CoPt12Cu3 (space group P4/mmm, No. 123), Cu–Co antisite pair, charge: 0; ML-r2SCAN; formation energy of a pair of neighbouring anti-site defects: -0.17 eV
CaTh(PO4)2 (space group Pc, No. 7), Th–P antisite pair, charge: 0; ML-r2SCAN; formation energy of a pair of neighbouring anti-site defects: 5.07 eV
Y3AlO6 (space group R-3), Al and Y on each other's sites, charge: 0; ML-r2SCAN; formation energy of a pair of neighbouring anti-site defects: 2.35 eV
Ca2NiMoO6 (space group I4/m, No. 87), Mo–Ni antisite pair, charge: 0; ML-r²SCAN+U; formation energy of a pair of neighbouring anti-site defects: 2.49 eV
Ga3InN4 (space group Cm, No. 8), In–Ga antisite pair, charge: 0; ML-r2SCAN; formation energy of a pair of neighbouring anti-site defects: -0.14 eV
Hf6ZnSb2 (space group P-62m, No. 189), Zn–Sb antisite pair, charge: 0; ML-r2SCAN; formation energy of a pair of neighbouring anti-site defects: 1.52 eV
Ni5Sn3 (space group Cmmm, No. 65), Sn–Ni antisite pair, charge: 0; ML-r2SCAN; formation energy of a pair of neighbouring anti-site defects: 1.78 eV
CaZnTe2 (space group P-4m2, No. 115), Zn–Ca antisite pair, charge: 0; ML-r²SCAN+rVV10; formation energy of a pair of neighbouring anti-site defects: 0.02 eV
Sr3Al2O6 (space group R-3c, No. 167), Sr–Al antisite pair, charge: 0; ML-r2SCAN; formation energy of a pair of neighbouring anti-site defects: 3.87 eV
Ti4VGa5 (space group P4/mmm), V and Ga on each other's sites, charge: 0; ML-r2SCAN; formation energy of a pair of neighbouring anti-site defects: 1.05 eV
CrCoNi3 (space group P21/m), Ni and Co on each other's sites, charge: 0; ML-r2SCAN; formation energy of a pair of neighbouring anti-site defects: -0.17 eV
NASICON-type CaHf4(PO4)6, Ca–Hf antisite pair, charge: 0; ML-r2SCAN; formation energy of a pair of neighbouring anti-site defects: 3.32 eV
CaNb2O6 (space group Pbcn, No. 60), Ca–Nb antisite pair, charge: 0; ML-r2SCAN; formation energy of a pair of neighbouring anti-site defects: 2.50 eV
HgCdTe2 (space group R3m, No. 160), Cd–Te antisite pair, charge: 0; ML-r2SCAN; formation energy of a pair of neighbouring anti-site defects: 2.88 eV
Ca2RuIrO6 (space group C2/m, No. 12), Ir–Ru antisite pair, charge: 0; ML-r2SCAN; formation energy of a pair of neighbouring anti-site defects: -0.06 eV
ZnTi5O11 (space group Pnma, No. 62), Zn–Ti antisite pair, charge: 0; ML-r2SCAN; formation energy of a pair of neighbouring anti-site defects: 0.65 eV
CaLa3Au2 (space group Pmc2_1, No. 26), Au–La antisite pair, charge: 0; ML-r2SCAN; formation energy of a pair of neighbouring anti-site defects: 1.87 eV
BiMnO(PO4) (space group P2_1/c, No. 14), P–Bi antisite pair, charge: 0; ML-r²SCAN+U; formation energy of a pair of neighbouring anti-site defects: 4.49 eV
Zr2TiPt9 (space group P4/mmm, No. 123), Ti–Pt antisite pair, charge: 0; ML-r2SCAN; formation energy of a pair of neighbouring anti-site defects: 1.76 eV
BaNiRhSn2 (space group P4/nmm), Ni and Rh on each other's sites, charge: 0; ML-r2SCAN; formation energy of a pair of neighbouring anti-site defects: 0.38 eV
AuSi2P3 (space group Imm2, No. 44), Au–Si antisite pair, charge: 0; ML-r2SCAN; formation energy of a pair of neighbouring anti-site defects: 1.64 eV
BaNb2V2O11 (space group R-3m, No. 166), Nb–V antisite pair, charge: 0; ML-r2SCAN; formation energy of a pair of neighbouring anti-site defects: 1.68 eV
La3Co4Zn4 (space group Immm, No. 71), Co–Zn antisite pair, charge: 0; ML-r2SCAN; formation energy of a pair of neighbouring anti-site defects: 0.04 eV
BaYCo2Se5 (space group P4/mmm, No. 123), Co–Y antisite pair, charge: 0; ML-r²SCAN+U; formation energy of a pair of neighbouring anti-site defects: 2.04 eV